Rough figures, taken from calculations and perturbed at random

HfZrO4 (space group Pc), Al on Hf's site next to F on O's site, an ordered alloy by approximate HSE06 hybrid DFT -> pair binding energy (> 0 is attractive) for (Al_Hf–F_O)[+1] from Al_Hf[0] + F_O[+1] 0.24 eV
4H-SiC, vacancy–Mg complex (VSi–MgSi) by approximate HSE06 hybrid DFT (remark: Mg_Si–v_Si(-4) may not be converged; Mg_Si–v_Si can rearrange into a lower defect; v_Si(-4) may not be converged; v_Si can rearrange into a lower defect) -> pair binding energy (> 0 is attractive) for n-type limit, EF = Ec -2.19 eV
wurtzite ZnO (space group P6₃mc), vacancy–Mg complex (VO–MgZn) by approximate HSE06 hybrid DFT -> pair binding energy (> 0 is attractive) for (Mg_Zn–V_O)[0] from Mg_Zn[0] + V_O[0] -0.23 eV
monoclinic ZrO₂, Si–Nb complex (SiZr–NbZr) by approximate HSE06 hybrid DFT -> pair binding energy (> 0 is attractive) for (Nb_Zr–Si_Zr)[-1] from Nb_Zr[-1] + Si_Zr[0] 0.01 eV
zincblende Si₀.₅Ge₀.₅, H–F complex (Hᵢ–Fᵢ), ordered mixed crystal by approximate HSE06 hybrid DFT (remark: F_i can rearrange into a lower defect) -> pair binding energy (> 0 is attractive) for neutral defects 2.33 eV
β-Ga2O3 (space group C2/m), Mg on Ga's site next to Zn on Ga's site by approximate HSE06 hybrid DFT (remark: the host may rearrange around Mg_Ga–Zn_Ga(+1)) -> pair binding energy (> 0 is attractive) for (Mg_Ga–Zn_Ga)[+1] from Mg_Ga[0] + Zn_Ga[+1] 0.95 eV
InGaZnO₄ (space group P2/m), Mg–F complex (MgZn–FO), ordered mixed crystal by approximate HSE06 hybrid DFT -> pair binding energy (> 0 is attractive) for neutral defects 0.13 eV
h-BN (space group P63/mmc), N on B's site next to N on B's site by approximate HSE06 hybrid DFT -> pair binding energy (> 0 is attractive) for (N_B–N_B)[0] from N_B[0] + N_B[0] 0.4 eV
wurtzite GaN (space group P63mc), B on Ga's site next to interstitial N by approximate HSE06 hybrid DFT -> pair binding energy (> 0 is attractive) for (B_Ga–Nᵢ)[+2] from B_Ga[0] + Nᵢ[+2] 1.67 eV
m-HfO₂, Zr–Mg complex (ZrHf–MgHf) by approximate HSE06 hybrid DFT -> pair binding energy (> 0 is attractive) for EF = Ev + Eg/2 0.15 eV
alpha-Al2O3 (space group R-3c), C on O's site next to Ti on Al's site by approximate HSE06 hybrid DFT -> pair binding energy (> 0 is attractive) for (C_O–Ti_Al)[0] from C_O[-1] + Ti_Al[+1] 1.1 eV
cubic In₂O₃, Zn–C complex (ZnIn–CO) by approximate HSE06 hybrid DFT (remark: C_O–Zn_In(+5) may not be converged; C_O(+6) may not be converged) -> pair binding energy (> 0 is attractive) for (C_O–Zn_In)[+5] from C_O[+6] + Zn_In[-1] 3.7 eV
zincblende GaAs (space group F-43m), vacancy–Si complex (VGa–SiAs) by approximate HSE06 hybrid DFT (remark: Si_As–v_Ga can rearrange into a lower defect; v_Ga can rearrange into a lower defect) -> pair binding energy (> 0 is attractive) for (Si_As–V_Ga)[-2] from Si_As[-1] + V_Ga[-1] 0.86 eV
2H-WS2 (space group P63/mmc), O on S's site next to a vacancy of S by approximate HSE06 hybrid DFT -> pair binding energy (> 0 is attractive) for p-type limit, EF = Ev -0.34 eV
wurtzite AlN (space group P63mc), Ca on Al's site next to Ge on Al's site by approximate HSE06 hybrid DFT -> pair binding energy (> 0 is attractive) for (Ca_Al–Ge_Al)[+1] from Ca_Al[0] + Ge_Al[+1] 0.31 eV
zinc-blende CdTe (space group F-43m), In on Cd's site next to Na on Cd's site by approximate HSE06 hybrid DFT -> pair binding energy (> 0 is attractive) for EF = Ev + Eg/2 0.26 eV
C (space group Fd-3m), S–O complex (SC–OC) by approximate HSE06 hybrid DFT (remark: O_C–S_C(-1) has rearranged away from the named sites) -> pair binding energy (> 0 is attractive) for (O_C–S_C)[-1] from O_C[-1] + S_C[0] 5.85 eV
Ge-I, N–vacancy pair (VGe–NGe) by approximate HSE06 hybrid DFT -> pair binding energy (> 0 is attractive) for (N_Ge–V_Ge)[-3] from N_Ge[-1] + V_Ge[-2] 1.79 eV